| compound | symmetry | method | room-temperature resistivity [μΩ-cm] |
|---|---|---|---|
| SrRhZnGe2 | I-4m2 | ML-r2SCAN | 32.4 |
| Co5Si9P | P312 | ML-PBEsol + SOC | 19.6 |
| SrY2Ir9 | R-3m | ML-r2SCAN | 120 |
| Tb3YIn3BiO4 | P2/m | ML-PBEsol + SOC | 31.8 |
| Zn3Mo | I4/mmm | ML-PBEsol + SOC | 17.9 |
| LaTi3Pb12 | P-42_1m | ML-PBEsol + SOC | 87 |
| La2Ga17 | R-3m | ML-r2SCAN | 34.0 |
| Hf2Th2SiGe3 | P2_1/m | ML-r2SCAN | 35.9 |
| YHfNi | P4/nmm | ML-r2SCAN | 49 |
| Ag3TeS | P-1 | ML-r2SCAN | 86 |
| HfRu2C3 | P-3m1 | ML-r2SCAN | 49 |
| Ca2Pd9Zn | Immm | ML-r2SCAN | 27.9 |
| Ti24Be3C8N4 | P422 | ML-r2SCAN | 70 |
| Y2CoAl4Te2 | I4/mmm | ML-r2SCAN | 42.2 |
| Nb4InGaB2 | P-6m2 | ML-PBEsol | 24.8 |
| GdTc | Pm-3m | ML-r2SCAN | 30.1 |